Surrogate-model predictions

P6/mmm CoSn(10-10)/Pnma FeB(001) interface by ML-predicted r2SCAN+rVV10 => work of separation per unit area 3.09 J/m²
F-43m ZrCoBi(110) on P3121 Te(10-10) by ML-predicted r2SCAN+rVV10 => work of separation per unit area 1.62 J/m²
Fm-3m TaN(100)/Pm-3m MgPd(110) interface by ML-predicted r2SCAN+rVV10 => work of separation per unit area 2.05 J/m²
R-3m La2GeI2(0001) on Pnma BaI2(001) by ML-predicted r2SCAN+rVV10 => work of separation per unit area 0.16 J/m²
Fm-3m Cs2ZrCl6(111)/Fm-3m HfO2(111) interface by ML-predicted r2SCAN+rVV10 => work of separation per unit area 0.37 J/m²
P6422 TaSi2(0001)/P63/mmc BaAgSb(11-20) interface by ML-predicted r2SCAN+rVV10 (remark: this method failed a lab check: work of separation) => work of separation per unit area 1.59 J/m²
Pm-3m Ti3InN(111)/C2/m Ga4GeO8(20-1) interface by ML-predicted r2SCAN+rVV10 (remark: this method failed a lab check: work of separation) => work of separation per unit area 1.78 J/m²
Pnnm CrB4(101)/Im-3m W(111) interface by ML-predicted r2SCAN+rVV10 => work of separation per unit area 4.58 J/m²
Ca(111)–C54-type TiSi2(001) interface by ML-predicted r2SCAN+rVV10 (remark: this method has passed no lab check, and failed one on pairs that react) => interface separation energy 1.81 J/m²
R-3m Bi(0001)/R-3m PtCoO2(0001) interface by ML-predicted r2SCAN+rVV10 => work of separation per unit area 2.42 J/m²
Pm-3m MgPd(110)/F-43m GaSb(111)A interface by ML-predicted r2SCAN+rVV10 (remark: this method failed a lab check: work of separation) => work of separation per unit area 1.37 J/m²
Mo(110) on ThO2(110) (fluorite structure) by ML-predicted r2SCAN+rVV10 (remark: this method failed a lab check: a work of adhesion's change between two substrates) => interface separation energy 1.36 J/m²
Pm-3m HoTl(110)/P4/mmm FePt(001) interface by ML-predicted r2SCAN+rVV10 => work of separation per unit area 3.56 J/m²
P4/mmm Sr2Nb5O9(001)/I4/mcm W2B(211) interface by ML-predicted r2SCAN+rVV10 => work of separation per unit area 2.11 J/m²
I-43d Y2C3(100)/P4/mmm CuAu(001) interface by ML-predicted r2SCAN+rVV10 => work of separation per unit area 2.61 J/m²
R-3m PdCoO2(01-15)/P63/mmc Be(0001) interface by ML-predicted r2SCAN+rVV10 => work of separation per unit area 3.48 J/m²
P-4m2 AlInP2(112) [zincblende (110)]/P213 ZrOS(110) interface by ML-predicted r2SCAN+rVV10 => work of separation per unit area 1.52 J/m²
Cmcm SrSn(111)/P4/mbm Hf3Ge2(111) interface by ML-predicted r2SCAN+rVV10 => work of separation per unit area 1.71 J/m²
I4/mmm In(110)/Pm-3m YZn(111) interface by ML-predicted r2SCAN+rVV10 => work of separation per unit area 2.15 J/m²
Cu(111) on Si-ended Ti3SiC2(0001) (312 MAX structure) by ML-predicted r2SCAN+rVV10 (remark: this method has passed no lab check, and failed one on pairs that react) => interface separation energy 3.37 J/m²
P21212 Pd7Se4(110)/I-42d CuInS2(101) interface by ML-predicted r2SCAN+rVV10 (remark: this method failed a lab check: work of separation) => work of separation per unit area 1.37 J/m²
Pd(001) on YVO4(110) (zircon structure) by ML-predicted r2SCAN+rVV10 (remark: this method failed a lab check: a work of adhesion's change between two substrates) => interface separation energy 0.98 J/m²
Pnma Ir2Si(001)/Fm-3m Al(100) interface by ML-predicted r2SCAN+rVV10 => work of separation per unit area 3.95 J/m²
R-3m RbErO2(10-14)/P-3m1 La2O3(0001) interface by ML-predicted r2SCAN+rVV10 => work of separation per unit area 1 J/m²
Cmcm Ca3VN3(001) on I-42d CuAlSe2(110) by ML-predicted r2SCAN+rVV10 => work of separation per unit area 1.17 J/m²
P4/mmm TaRu(101) on Pa-3 PdSb2(100) by ML-predicted r2SCAN+rVV10 => work of separation per unit area 2.58 J/m²
P42/mnm MoO2(101)/Pm-3m RuAl(110) interface by ML-predicted r2SCAN+rVV10 => work of separation per unit area 2.63 J/m²
Pnnm CrB4(101)/Pm-3m MgAu(111) interface by ML-predicted r2SCAN+rVV10 => work of separation per unit area 2.06 J/m²
I4/mcm TiSb2(112)/P63/mmc CaIn2P2(0001) interface by ML-predicted r2SCAN+rVV10 (remark: this method failed a lab check: work of separation) => work of separation per unit area 1.57 J/m²
P63/mmc Hf(0001) on Fm-3m CoSi2(110) by ML-predicted r2SCAN+rVV10 => work of separation per unit area 4.44 J/m²
Pa-3 PtAs2(100) on I-42d MgSiAs2(101) by ML-predicted r2SCAN+rVV10 => work of separation per unit area 1.13 J/m²
Pm-3m YbHg(110)/Fm-3m TiC(100) interface by ML-predicted r2SCAN+rVV10 => work of separation per unit area 2.05 J/m²